None of the values below was calculated or measured; each is a machine-learned estimate of what the named method would yield. Some random noise has been added.

With the ML-estimated r2SCAN functional, the dopant segregation energy (best interface site relative to the semiconductor interior, negative if the interface is preferred) for a substitutional In atom at the interface between HfRh3 and Si(110) (remark: an idealized interface) works out to -1.73 eV.
For Hf at an interstitial site at the buried interface of Cd-covered Si(110) (remark: an idealized interface), the dopant segregation energy (best interface site relative to the semiconductor interior, negative if the interface is preferred) expected from ML-estimated r2SCAN is -1.7 eV.
Based on ML-estimated r2SCAN, the best-site segregation energy (interface minus semiconductor interior) for an interstitial Mo atom sitting between the Mg film and the Si(110) surface (remark: an idealized interface) is estimated at -1.63 eV.
We report the ML-estimated r2SCAN segregation energy (energy change on moving the dopant from inside the semiconductor to its most stable interface site) for the Sb_Si substitutional defect sitting between the Sb film and the SiGe(110) surface (remark: an idealized interface) as about -1.0 eV.
When the Fe interstitial at an interface site in the BaGe6 (relaxed from COD 4341768)/Si(110) stack (remark: an idealized interface) is treated with ML-estimated r2SCAN, the bulk-to-interface segregation energy is -0.8 eV.
For the interfacial segregation energy (energy at the preferred interface site, taking the semiconductor interior as zero) for a single Ge atom replacing Si sitting between the CoSi film and the Si(110) surface (remark: an idealized interface), the ML-estimated r2SCAN value is about -0.3 eV.
We consider the Mn_i defect at the interface of Si(111) with an overlayer of CoSi2 (remark: an idealized interface), for which the ML-estimated r2SCAN interface segregation energy (referenced to the dopant inside the semiconductor, negative if the best interface site attracts it) is -3.0 eV.
The short answer is that the ML-estimated r2SCAN best-site segregation energy for the Nb3Ge (A15)/Ge(110) interface with an extra vanadium atom between lattice sites (remark: an idealized interface) is about -4.06 eV.
Density functional theory with ML-estimated r2SCAN puts the interface segregation energy (lowest-energy interface site minus semiconductor bulk site) for one Te atom in place of a host Si atom at the interface that Si(001) forms with YNi (relaxed from COD 2106095) (remark: an idealized interface) at -1.8 eV.
For Sc at an interstitial site located at the Si(001)/Ta2AlC boundary (remark: an idealized interface), ML-estimated r2SCAN gives the segregation energy (energy change on moving the dopant from inside the semiconductor to its most stable interface site) as -1.96 eV.
The short answer is that the ML-estimated r2SCAN dopant segregation energy (best interface site relative to the semiconductor interior, negative if the interface is preferred) for N substituting for Si at the junction of CoSi2 and SiGe(110) (remark: an idealized interface) is about -0.98 eV.
Based on ML-estimated r2SCAN, the segregation energy for the Cl_i defect sitting between the Li film and the SiGe(110) surface (remark: an idealized interface) is estimated at -5.2 eV.
Applied to an interstitial Ta atom sitting between the amorphous Ta0.7La0.3O2.2 film and the Si(001) surface (remark: an idealized interface; a learned potential made the glass), ML-estimated r2SCAN gives the dopant segregation energy (positive if the dopant prefers the semiconductor interior to every interface site) as -0.6 eV.
The ML-estimated r2SCAN value of the segregation energy (best interface site versus semiconductor bulk, negative values favour pile-up) for the W interstitial at the interface that Ge(001) forms with Sc5Si3 (Mn5Si3 type) (remark: an idealized interface) is -3.6 eV.
With exchange and correlation described by ML-estimated r2SCAN, the dopant segregation energy (positive if the dopant prefers the semiconductor interior to every interface site) for one W atom in an interstitial position at the boundary between Si(001) and a film of LaGe (remark: an idealized interface) is -1.5 eV.
For a system consisting of the Sn_Si substitutional defect at the interface of Si(110) with an overlayer of Ti (remark: an idealized interface), the ML-estimated r2SCAN bulk-to-interface segregation energy is about -0.2 eV.
